Rough figures, taken from calculations and perturbed at random

Within approximate HSE06, a V_Hf vacancy paired with a missing O atom in hafnon, HfSiO4 (remark: v_Hf(-4) may not be converged) is found to have a binding energy of the pair in charge state -3 of 2.46 eV.